Estimates, from a fitted model

ML-estimated volume per atom [Å³]:
BaCo2Ge2O7 (space group C2/c, no. 15) | 13.94
Bi3SeCl | 30.3
ordered Cd0.5Mg0.5F2 | 12.00
cerium rhodium phosphide (CeRhP) | 19.04
NbAgS2O7 | 13.74
KTiHO3 | 12.96
BRu3N | 10.70
intermetallic Ce4GaCd | 29.7